Estimates for ideal, clean interfaces

Ir(111) coating on SrVO3(110) | estimated r2SCAN+rVV10 (remark: this method has passed no lab check, and failed one on pairs that react) | work of separation 1.3 J/m²
film of Bi2SiO5(110) on BaO(100) | estimated r2SCAN+rVV10 | work of separation 0.7 J/m²
F-43m ZnTe(110) on Pnma LaLuO3(001) | estimated r2SCAN+rVV10 | work of separation 1.2 J/m²
film of Pd7Se4(010) on Ac(111) | estimated r2SCAN+rVV10 | work of separation 3 J/m²
Pnma ZrPtGe(100) on P6/mmm TiB2(10-11) | estimated r2SCAN+rVV10 | work of separation 3.2 J/m²
I4/mcm Pt3Ge(112) on Pm-3m Ba3SnO(110) | estimated r2SCAN+rVV10 | work of separation 2.5 J/m²
film of SrMg(100) on LaZn5(10-10) | estimated r2SCAN+rVV10 | work of separation 2.1 J/m²
Pnma CoB(001) on Im-3m W(111) | estimated r2SCAN+rVV10 | work of separation 4.6 J/m²
film of SiC(110) [F-43m] on LiRhO2(10-14) | estimated r2SCAN+rVV10 | work of separation 3.7 J/m²
P21/m Ta2Se3(10-1) on P42/mnm SnO2(110) | estimated r2SCAN+rVV10 (remark: this method failed a lab check: work of separation) | work of separation 0.6 J/m²
film of Co2Si(001) on Zn2SnO4(010) [spinel (110)] | estimated r2SCAN+rVV10 (remark: this method failed a lab check: work of separation) | work of separation 2.9 J/m²
film of MgAu(111) on HoTl(111) | estimated r2SCAN+rVV10 | work of separation 2.2 J/m²
film of CuRhO2(10-14) on Sr2B2O5(001) | estimated r2SCAN+rVV10 | work of separation 0.6 J/m²
P63mc ZnO(11-20) on Pm-3m TlBr(110) | estimated r2SCAN+rVV10 | work of separation 0.6 J/m²
Ba(110) coating on C54-structured TiSi2(010) | estimated r2SCAN+rVV10 (remark: this method has passed no lab check, and failed one on pairs that react) | work of separation 2 J/m²
film of Ir(111) on Er2O2Se(0001) | estimated r2SCAN+rVV10 (remark: this method failed a lab check: work of separation) | work of separation 1.6 J/m²
Fm-3m InTe(100) on I4/mcm V5Si3(100) | estimated r2SCAN+rVV10 | work of separation 2.2 J/m²
film of SrSe(100) on RuTe2(100) | estimated r2SCAN+rVV10 | work of separation 0.5 J/m²
film of V(100) on PdP2O6(010) | estimated r2SCAN+rVV10 (remark: this method failed a lab check: work of separation) | work of separation 1.9 J/m²
Fd-3m TiW(111) [bcc (111)] on P4/mbm V3B2(110) | estimated r2SCAN+rVV10 | work of separation 5.3 J/m²
film of MoP(0001) on Mg2GeO4(111) | estimated r2SCAN+rVV10 (remark: this method failed a lab check: work of separation) | work of separation 3.3 J/m²
film of Nb4N5(001) on YSb(100) | estimated r2SCAN+rVV10 | work of separation 1.3 J/m²
film of Re(0001) on Pd2Si(11-21) | estimated r2SCAN+rVV10 | work of separation 4.2 J/m²
film of ZrC(100) on δ-NbN(100) | estimated r2SCAN+rVV10 | work of separation 1.6 J/m²
P-3m1 Ta2C(0001) on Pa-3 PdSb2(111) | estimated r2SCAN+rVV10 | work of separation 3.3 J/m²
Ir(001) coating on TeO2(101) | estimated r2SCAN+rVV10 (remark: this method failed a lab check: a work of adhesion's change between two substrates) | work of separation 1.5 J/m²
film of NbTe2(20-1) on fcc Co(100) | estimated r2SCAN+rVV10 | work of separation 1.5 J/m²
P21/m HfTe3(001) on P4/mmm Ba2Nb5O9(001) | estimated r2SCAN+rVV10 | work of separation 1.2 J/m²
P42/mnm TaO2(100) on P-6m2 NbN(10-10) | estimated r2SCAN+rVV10 | work of separation 2.3 J/m²
Fm-3m Pt(110) on Pm-3n Mo3Ga(100) | estimated r2SCAN+rVV10 | work of separation 5.7 J/m²
P63/mmc Na3Sb(0001) on P63mc GaN(10-10) | estimated r2SCAN+rVV10 | work of separation 0.9 J/m²
film of YF3(010) on RuSb2(110) | estimated r2SCAN+rVV10 | work of separation 0.3 J/m²